# Estimates from a network trained on simulations for materials that may not exist (not calculations)

compound, space group, system, theory, remark, (0/-1) level relative to the valence band maximum [eV]
SrO, Fm-3m, N on O's site, ML-HSE06, further charges may be stable, 2.56
La2BaO4, Cmcm, Ba-on-La antisite defect, ML-r²SCAN with HSE06 band edges, further charges may be stable, 0.88
InP, F-43m, P monovacancy, ML-r²SCAN with HSE06 band edges, further charges may be stable, 1.16
SnBeAg2Se4, I-4, substitutional F impurity at the Se site, ML-r²SCAN+rVV10 with HSE06 band edges, further charges may be stable, 0.68
ordered BeSiAs0.5P1.5, C2, substitutional Se impurity at the As site, ML-r²SCAN with HSE06 band edges, further charges may be stable, 2.00
GaAgSe2, I-42d, Se-on-Ga antisite defect, ML-HSE06, further charges may be stable, 0.80
Y2O3, Ia-3, substitutional N impurity at the O site, ML-DD-RSH-CAM, further charges may be stable, 3.66
CSe2, P-3m1, Se monovacancy, ML-r²SCAN+rVV10 with HSE06 band edges, further charges may be stable, 0.68
Ba3BO3As, P63/mmc, substitutional Sn impurity at the B site, ML-HSE06, further charges may be stable, 0.97
GaCd2AgO4, I-42m, Ga monovacancy, ML-HSE06, further charges may be stable, 0.98
Sr6CaZr(BO3)6, R-3, Nb on Zr's site, ML-HSE06, further charges may be stable, 4.22
Hf3TiO8, I-42m, Mn on Hf's site, ML-HSE06, further charges may be stable, 1.85
NbAg3S4, P-43m, H interstitial, ML-r²SCAN+rVV10 with HSE06 band edges, further charges may be stable, 1.76
Sr4GeP4, P42/nmc, substitutional Zn impurity at the P site, ML-HSE06, further charges may be stable, 1.01
CdAg2SiTeSe3, Cm, substitutional Sc impurity at the Cd site, ML-HSE06, further charges may be stable, 1.35
CaGa2Se4, Fddd, V on Ga's site, ML-r²SCAN with HSE06 band edges, further charges may be stable, 2.22
ordered Mg0.5Zn0.5Se, R3m, substitutional N impurity at the Se site, ML-r²SCAN+rVV10 with HSE06 band edges, further charges may be stable, 0.41
AlTeBr, Pnnm, Mg on Al's site, ML-r²SCAN+rVV10 with HSE06 band edges, further charges may be stable, 0.98
Sr2GeO3, P3, Ge-on-Sr antisite defect, ML-r²SCAN with HSE06 band edges, further charges may be stable, 2.74
CuCaP, P63/mmc, substitutional C impurity at the P site, ML-r²SCAN with HSE06 band edges, further charges may be stable, 0.00
ordered TiPtSn0.5Si0.5, Pm, substitutional Al impurity at the Si site, ML-HSE06, further charges may be stable, 0.02
ZnCd5O6, C2/m, substitutional Li impurity at the Zn site, ML-DD-RSH-CAM, further charges may be stable, 0.58
zircon-type HfSiO4, -, substitutional Al impurity at the Si site, ML-r2SCAN, further charges may be stable, 0.96
MoSr3N4, Pmn21, substitutional Na impurity at the Sr site, ML-r²SCAN with HSE06 band edges, further charges may be stable, 0.52
CdInPSe, R3m, C on P's site, ML-DD-RSH-CAM, further charges may be stable, 0.06
Cu4KAsS4, P21, substitutional F impurity at the S site, ML-HSE06, further charges may be stable, 1.25
GeSiSe3, C2/m, substitutional N impurity at the Se site, ML-r²SCAN+rVV10 with HSE06 band edges, further charges may be stable, 0.26
Tm6UO12, R-3, Ta on U's site, ML-DD-RSH-CAM, further charges may be stable; 4f levels left out, 1.99
BaGe4O9, P321, O self-interstitial, ML-r²SCAN with HSE06 band edges, further charges may be stable, 3.21
MgMoO4·H2O, P-1, substitutional Sc impurity at the Mg site, ML-DD-RSH-CAM, further charges may be stable, 7.19
ordered InAs0.75P0.25, Pmm2, substitutional Sn impurity at the In site, ML-HSE06, further charges may be stable, 1.12
Ti3Cs4S14, C2/c, Cs-on-Ti antisite defect, ML-HSE06, further charges may be stable, 0.71